Estimates, from a fitted model

ML-estimated lattice constant a [nm]:
Ce9W16Cl3 [P63/m] is 0.990
LiB(BaN)4 [Fd-3m, #227] is 0.847
AlPt2Fe [Fm-3m, #225] is 0.5617
Ba2YbAs3Pd3 [P6_3/mmc, #194] is 0.4324
Nd2HfC2 [P42/mnm] is 0.4739
InP2H5S7 [P6_3mc, #186] is 0.955
TbGa2Pt2C [I4/mmm, #139] is 0.4163
Te2In [P-62m, #189] is 0.777
BaCu2Cd2 [I4/mmm, #139] is 0.5013
HfTiZr [Im-3m, #229] is 0.3570
Nb0.8Ta0.2B2 [P6/mmm, #191] is 0.3120
CoFePrSn [F-43m, #216] is 0.637
Mn3Cu0.62Ga0.38N0.91 [Pm-3m, #221] is 0.4053
CsAlSi [P4/nmm, #129] is 0.4492
NbRh2Sn [Fm-3m, #225] is 0.5923
Cu6Hg3Ge4S12 [R3, #146] is 0.6150